ML estimates for known or invented materials (not simulated directly).

When Ni2 S2 Sn1 in P63/mmc, No. 194 is calculated with ML-r2SCAN+rVV10, the absorptive part of the interband relative permittivity at 1.25 eV is 19.5.
We ran ML-r2SCAN on Ga6 Ni1 Pr1 in R-3m, No. 166 and found that its absorptive part of the interband relative permittivity at 1.25 eV is 33.3.
We ran ML-r2SCAN on Ag1 Ba4 Rh1 in P4/mmm, No. 123 and found that its absorptive part of the interband relative permittivity at 1.25 eV is 20.3.
When Cu1 Ir1 Ni1 Sr1 in P21, No. 4 is calculated with ML-r2SCAN, the absorptive part of the interband relative permittivity at 1.25 eV is 23.9.
When Re1 Ta3 W2 in P4/mmm, No. 123 is calculated with ML-r2SCAN, the absorptive part of the interband relative permittivity at 1.25 eV is 26.7.
When Ca1 Ga4 Rh2 in P42/mnm, No. 136 is calculated with ML-r2SCAN, the absorptive part of the interband relative permittivity at 1.25 eV is 23.8.
We ran ML-r2SCAN on Au1 Ca2 Pt3 Sn4 in P-4m2, No. 115 and found that its absorptive part of the interband relative permittivity at 1.25 eV is 24.4.
When Au1 Ni9 Pd1 Y3 in Imma, No. 74 is calculated with ML-r2SCAN, the absorptive part of the interband relative permittivity at 1.25 eV is 37.5.
When Ti2VCrIn12Si2Te6 in P4/mmm is calculated with ML-r2SCAN, the absorptive part of the interband relative permittivity at 1.25 eV is 25.7.
We ran ML-r2SCAN on N4 Nb1 Ta2 in Immm, No. 71 and found that its absorptive part of the interband relative permittivity at 1.25 eV is 12.9.
When Ga1 Ge2 Ru1 Si2 U3 in P-62m, No. 189 is calculated with ML-r2SCAN, the absorptive part of the interband relative permittivity at 1.25 eV is 29.9.
When P2 S1 Sc6 in P-31m, No. 162 is calculated with ML-r2SCAN, the absorptive part of the interband relative permittivity at 1.25 eV is 18.7.
We ran ML-r2SCAN+rVV10 on YRhBi2 in I4/mmm and found that its absorptive part of the interband relative permittivity at 1.25 eV is 27.1.
We ran ML-r2SCAN on Ba1 La2 S4 Y1 in P2/m, No. 10 and found that its absorptive part of the interband relative permittivity at 1.25 eV is 2.08.
When Ce1 Ge2 Sc2 in Immm, No. 71 is calculated with ML-r2SCAN, the absorptive part of the interband relative permittivity at 1.25 eV is 20.8.
When Ba9 F4 Fe6 N1 Ti1 in Cmcm, No. 63 is calculated with ML-r2SCAN+rVV10, the absorptive part of the interband relative permittivity at 1.25 eV is 11.8.
When CaAl2Cr2PdAu4 in P4/nmm is calculated with ML-r2SCAN, the absorptive part of the interband relative permittivity at 1.25 eV is 31.2.
We ran ML-r2SCAN on CuSi in P213 and found that its absorptive part of the interband relative permittivity at 1.25 eV is 49.8.
When As1 Bi3 Ir2 Mg6 in Pm, No. 6 is calculated with ML-r2SCAN+rVV10, the absorptive part of the interband relative permittivity at 1.25 eV is 15.7.
We ran ML-r2SCAN on Gd1 Pd6 Sn1 in Fm-3m, No. 225 and found that its absorptive part of the interband relative permittivity at 1.25 eV is 33.7.
We ran ML-r2SCAN on ZrMo4 in R-3m and found that its absorptive part of the interband relative permittivity at 1.25 eV is 43.9.
We ran ML-r2SCAN on Co2 Pd1 Y3 in P4/mmm, No. 123 and found that its absorptive part of the interband relative permittivity at 1.25 eV is 16.4.
When NiPdS4 in C2/m is calculated with ML-r2SCAN+rVV10, the absorptive part of the interband relative permittivity at 1.25 eV is 30.5.
When CaPu2YS4 in P2/m is calculated with ML-r2SCAN, the absorptive part of the interband relative permittivity at 1.25 eV is 11.0.